Estimated by a model fitted to DFT

1. Be(0001) (P6₃/mmc)/Nb₄N₅(100) (I4/m) stack: ML-predicted r2SCAN+rVV10 work of separation 2.54 J/m²
2. TaN(10-10) (P-6m2)/CaTi₂O₄(010) (Cmcm) stack: ML-predicted r2SCAN+rVV10 work of separation 2.27 J/m²
3. W₂C(111) (Pbcn)/IrO₂(110) (P4₂/mnm) stack: ML-predicted r2SCAN+rVV10 work of separation 4.06 J/m²
4. V₂AlC(10-10) (P6₃/mmc)/ScSi(010) (Cmcm) stack: ML-predicted r2SCAN+rVV10 work of separation 1.71 J/m²
5. F-43m InAs(110) on R-3m CuInO2(01-12): ML-predicted r2SCAN+rVV10 work of separation 1.05 J/m²
6. Hf(0001) (P6₃/mmc)/TaP(001) (I4₁md) stack: ML-predicted r2SCAN+rVV10 work of separation 4.76 J/m²
7. Ru(10-10) (P6₃/mmc)/Zr₂InN(0001) (P6₃/mmc) stack: ML-predicted r2SCAN+rVV10 work of separation 5.34 J/m²
8. Nb₃B₄(001) (Immm)/Sr₃SnO(100) (Pm-3m) stack: ML-predicted r2SCAN+rVV10 work of separation 1.98 J/m²
9. P43212 ZnP2(001) on Pm-3m CsPbF3(110): ML-predicted r2SCAN+rVV10 work of separation 0.48 J/m²
10. Cr₂AlC(0001) (P6₃/mmc)/Au(110) (Fm-3m) stack: ML-predicted r2SCAN+rVV10 work of separation 3.38 J/m²
11. Ta(110) (Im-3m)/La₂O₃(110) (Ia-3) stack: ML-predicted r2SCAN+rVV10 (remark: this method failed a lab check: work of separation) work of separation 1.38 J/m²
12. Ir(110) (Fm-3m)/LaNi₂(110) (Fd-3m) stack: ML-predicted r2SCAN+rVV10 work of separation 4.54 J/m²
13. YCuS₂(100) (Pnma)/WS₂(0001) (P6₃/mmc) stack: ML-predicted r2SCAN+rVV10 work of separation 0.24 J/m²
14. Zr(0001) (P6₃/mmc)/IrGe₄(0001) (P3₁21) stack: ML-predicted r2SCAN+rVV10 work of separation 3.87 J/m²
15. Ru₅Si₃(010) (Pbam)/GaSe(0001) (P6₃/mmc) stack: ML-predicted r2SCAN+rVV10 (remark: this method failed a lab check: work of separation) work of separation 0.76 J/m²
16. Pm-3m PrCd(111) on Fd-3m Si(100): ML-predicted r2SCAN+rVV10 (remark: this method failed a lab check: work of separation) work of separation 2.73 J/m²
17. R-3m Bi(01-12) on Pm-3m TbZn(111): ML-predicted r2SCAN+rVV10 work of separation 2.1 J/m²
18. P-6m2 WC(11-20) on Fm-3m YH2(110): ML-predicted r2SCAN+rVV10 work of separation 3.58 J/m²
19. CoAl(110) (Pm-3m)/Ge₂As₂Te₅(0001) (P-3m1) stack: ML-predicted r2SCAN+rVV10 (remark: this method failed a lab check: work of separation) work of separation 1.39 J/m²
20. ScN(100) (Fm-3m)/MgCl₂(0001) (P-3m1) stack: ML-predicted r2SCAN+rVV10 work of separation 0.35 J/m²
21. Rh(111)/α-silicon nitride-structured Si₃N₄(10−10): ML-predicted r2SCAN+rVV10 (remark: this method failed its lab check) work of separation 2.82 J/m²
22. MoS₂(0001) (P6₃/mmc)/RbCl(110) (Fm-3m) stack: ML-predicted r2SCAN+rVV10 work of separation 0.24 J/m²
23. P63/mmc Hf(10-10) on Pm-3m CoAl(100): ML-predicted r2SCAN+rVV10 work of separation 5.66 J/m²
24. PbI₂(0001) (P6₃mc) [4H polytype]/NaCl(110) (Fm-3m) stack: ML-predicted r2SCAN+rVV10 work of separation 0.21 J/m²
25. BaGeF₆(01-12) (R-3m)/BaTe(100) (Fm-3m) stack: ML-predicted r2SCAN+rVV10 work of separation 0.47 J/m²
26. Im-3m Mo(100) on Pm-3m NbRh3(100): ML-predicted r2SCAN+rVV10 work of separation 5.01 J/m²
27. Pm-3m HfRu(110) on R-3m RbTmS2(10-14): ML-predicted r2SCAN+rVV10 (remark: this method failed a lab check: work of separation) work of separation 1.55 J/m²
28. Nb(110) (Im-3m)/In₂O₃(110) (Ia-3) stack: ML-predicted r2SCAN+rVV10 (remark: this method failed a lab check: work of separation) work of separation 3.36 J/m²
29. TaN(11-20) (P-6m2)/CdCl₂(0001) (R-3m) stack: ML-predicted r2SCAN+rVV10 (remark: this method failed a lab check: work of separation) work of separation 0.85 J/m²
30. P63/mmc Ta4AlC3(0001) on Pm-3m ZrRh3(100): ML-predicted r2SCAN+rVV10 work of separation 5.92 J/m²
31. TaGe₂(10-10) (P6₂22)/BiInO₃(010) (Pna2₁) stack: ML-predicted r2SCAN+rVV10 (remark: this method failed a lab check: work of separation) work of separation 2.1 J/m²
32. Na(110) (Im-3m)/Cu(100) (Fm-3m) stack: ML-predicted r2SCAN+rVV10 work of separation 1.27 J/m²